# Machine-learning estimates for known or invented materials (not calculations)

[ML-r2SCAN and r2SCAN+rVV10] NbK3TeS3 (Pm, #6): static permittivity = 7.1
[ML-HSEsol] Be3AlAsTe3 (Pmn21): static permittivity = 8.7
[ML-HSE06 hybrid DFT] MoHfSr2O6 (P2_1/c, #14): static permittivity = 24.2
[ML-HSE06 hybrid DFT] MgMn3O7 (Cm): static permittivity = 12.6
[ML-r2SCAN and HSE06] Pt2PdOsF12 (P4/mmm, #123): static permittivity = 5.00
[ML-r2SCAN and r2SCAN+rVV10] AlLiTeSe (Pna2_1, #33): static permittivity = 7.4
[ML-HSEsol] Al2HgCaBr8 (Cmcm, #63): static permittivity = 5.70
[ML-PBE0] InLu3O6 (P-1, #2): static permittivity = 12.8
[ML-r2SCAN meta-GGA] NbMg2N3 (Cmc2_1, #36): static permittivity = 10.0
[ML-r2SCAN meta-GGA] Pb3Li6P4Se16 (R3m, #160): static permittivity = 18.8
[ML-r2SCAN meta-GGA] Y2O2Te (Pnma, #62): static permittivity = 17.9
[ML-r2SCAN and r2SCAN+rVV10] Y2S3 (P2_1/c, #14): static permittivity = 16.8
[ML-HSE06 hybrid DFT] MgW3O7 (P21/m): static permittivity = 15.5
[ML-r2SCAN+U and HSE06] Ba3Fe3TaSi2O14 (P321): static permittivity = 14.0
[ML-r2SCAN+rVV10] SnSr6O8 (Fm-3m, #225): static permittivity = 11.8
[ML-r2SCAN and HSE06] NiGdO2 (P-31m, #162): static permittivity = 12.0
[ML-r2SCAN and r2SCAN+rVV10] SnCl2 (Pnma, #62): static permittivity = 44.8
[ML-r2SCAN meta-GGA] Cs2K6SiH15F27 (Fm-3m): static permittivity = 5.66
[ML-r2SCAN+U and HSE06] FeCoMgO4 (P4_122, #91): static permittivity = 10.8
[ML-r2SCAN meta-GGA] GaY7O12 (C2/c, #15): static permittivity = 13.6
[ML-r2SCAN+rVV10 and HSE06] GdCsGeTe4 (P2_1, #4): static permittivity = 10.6
[ML-r2SCAN meta-GGA] Pt2HfO6 (Pnnm): static permittivity = 15.6
[ML-r2SCAN meta-GGA] TlPb(NO2)3 (Pmn21): static permittivity = 17.5
[ML-r2SCAN meta-GGA] HgTiO3 (P-1): static permittivity = 18.4